Surrogate-model predictions (not calculations)

When an As vacancy defect in CuTh2CaAs3Te (space group C2, #5) is calculated with ML-r²SCAN+rVV10 with HSE06 band edges (remark: further charges may be stable), the transition level above valence band (0/-1) is 1.0 eV.

When Pt(111) bonded to YAlO3(100) (orthorhombic perovskite structure) is calculated with ML-r²SCAN+rVV10 with HSE06 band edges, the electron barrier is 4.1 eV.

When In2AuAgF4 (space group P-6m2, #187) is calculated with ML-r2SCAN, the bulk modulus is 81 GPa.

When AlGaAs (Al content 43.75%)/In0.125Al0.625Ga0.25As, coherently strained to (110)-oriented GaAs is calculated with ML-HSE06 + SOC (remark: this method failed a lab check), the hole barrier from the first layer into the second is 0.0 eV.